Predictions of a model fitted to DFT for possibly hypothetical materials:

rhombohedral Li8AsNb7O24 (R3), neutral oxygen-site vacancy (V(O)), O-rich by ML-DFT-r2SCAN → formation energy 2.97 eV
GaMoSbO6 (P42nm), neutral Mo vacancy, Mo-rich by ML-DFT-r2SCAN → formation energy 4.96 eV
tetragonal Ni4ScLa5 (I4/m), neutral lanthanum-site vacancy (V(La)), La-rich by ML-DFT-r2SCAN → formation energy 2.00 eV
monoclinic gadolinium niobate (C2/c), neutral oxygen-site vacancy (V(O)), O-rich by ML-DFT-r2SCAN → formation energy 6.10 eV
monoclinic DyPt8P2 (C2/m), neutral phosphorus-site vacancy (V(P)), P-rich by ML-DFT-r2SCAN → formation energy 2.49 eV
cubic Mg6CoO8 (Fm-3m), neutral oxygen-site vacancy (V(O)), O-rich by ML-r2SCAN+U → formation energy 4.10 eV
orthorhombic Fe2Sn (Pnma), neutral iron-site vacancy (V(Fe)), Fe-rich by ML-DFT-r2SCAN → formation energy 0.29 eV
tetragonal Ba4Zr3HfO12 (I4mm), neutral hafnium-site vacancy (V(Hf)), Hf-rich by ML-DFT-r2SCAN → formation energy 16.27 eV
orthorhombic Cr2PWN4 (Pmmn), neutral nitrogen-site vacancy (V(N)), N-rich by ML-DFT-r2SCAN → formation energy 1.84 eV
tetragonal digallium tritelluride (P4_2/mnm), neutral tellurium-site vacancy (V(Te)), Te-rich by ML-r2SCAN+rVV10 → formation energy 1.68 eV
orthorhombic Li5InTe3 (Cmcm), neutral tellurium-site vacancy (V(Te)), Te-rich by ML-r2SCAN+rVV10 → formation energy 2.72 eV
cubic Ba2CaMoS6 (Fm-3m), neutral sulfur-site vacancy (V(S)), S-rich by ML-DFT-r2SCAN → formation energy 0.81 eV
triclinic BaNiB2O5 (P1), neutral oxygen-site vacancy (V(O)), O-rich by ML-r2SCAN+U → formation energy 5.67 eV
monoclinic Ac5Rh2O12 (C2/m), neutral oxygen-site vacancy (V(O)), O-rich by ML-DFT-r2SCAN → formation energy 2.18 eV
Gd7LaO12 (I212121), neutral Gd vacancy, Gd-rich by ML-DFT-r2SCAN → formation energy 13.27 eV
Cu2HgGeS4 (Pmn21), neutral S vacancy, S-rich by ML-r2SCANh → formation energy 1.69 eV
hexagonal SrMg2Al3 (P6/mmm), neutral aluminum-site vacancy (V(Al)), Al-rich by ML-DFT-r2SCAN → formation energy 0.97 eV
monoclinic Sr2NbN3 (C2/m), neutral nitrogen-site vacancy (V(N)), N-rich by ML-r2SCAN+rVV10 → formation energy 2.82 eV
hexagonal Nb7B3PN (P6_3/mmc), neutral phosphorus-site vacancy (V(P)), P-rich by ML-DFT-r2SCAN → formation energy 3.62 eV
tetragonal KCuAsO4 (I-4), neutral oxygen-site vacancy (V(O)), O-rich by ML-DFT-r2SCAN → formation energy 2.14 eV
SrDy2S4 (Pnma), neutral Dy vacancy, Dy-rich by ML-DFT-r2SCAN → formation energy 9.62 eV
orthorhombic BiSc3O6 (Pmc2_1), neutral scandium-site vacancy (V(Sc)), Sc-rich by ML-DFT-r2SCAN → formation energy 11.37 eV
rhombohedral Be4SiC3 (R-3m), neutral beryllium-site vacancy (V(Be)), Be-rich by ML-DFT-r2SCAN → formation energy 1.70 eV
triclinic (C12H14N2)Br2 (P-1), neutral nitrogen-site vacancy (V(N)), N-rich by ML-DFT-r2SCAN → formation energy 1.84 eV
LaNi2GaS6 (R3), neutral S vacancy, S-rich by ML-DFT-r2SCAN → formation energy 0.78 eV
cubic SrPu2Ir3O11 (Pn-3), neutral oxygen-site vacancy (V(O)), O-rich by ML-DFT-r2SCAN → formation energy 3.43 eV
C15H16O4 (P21), neutral O vacancy, O-rich by ML-DFT-HSE06 → formation energy 2.40 eV
hexagonal sodium zinc arsenate (P6_3), neutral oxygen-site vacancy (V(O)), O-rich by ML-DFT-r2SCAN → formation energy 2.70 eV
orthorhombic YNi4Si (Cmmm), neutral nickel-site vacancy (V(Ni)), Ni-rich by ML-DFT-r2SCAN → formation energy 1.32 eV
Fr3RbTe2 (P-4m2), neutral Te vacancy, Te-rich by ML-r2SCAN+rVV10 → formation energy 3.85 eV
monoclinic Pb3Pa2Se8 (C2/m), neutral lead-site vacancy (V(Pb)), Pb-rich by ML-r2SCAN+rVV10 → formation energy 2.25 eV
orthorhombic antimony(III) sulfide (Pnma), neutral antimony-site vacancy (V(Sb)), Sb-rich by ML-r2SCAN+rVV10 → formation energy 2.41 eV